NaLi<sub>4</sub>YUS<sub>6</sub> [C2], at 300 K; ML-r²SCAN+rVV10; cutoff frequency for 90% of the phonon heat transport 117 cm^-1
YInS<sub>3</sub> [P2<sub>1</sub>/c], at 300 K; ML-DFT (r2SCAN); cutoff frequency for 90% of the phonon heat transport 150 cm^-1
Na2CuInF7 [R-3m], at 300 K; ML-DFT (r2SCAN); cutoff frequency for 90% of the phonon heat transport 231 cm^-1
Ba<sub>2</sub>CaCuP<sub>2</sub>F<sub>14</sub> [P-3m1], at 300 K; ML-r²SCAN+U; cutoff frequency for 90% of the phonon heat transport 196 cm^-1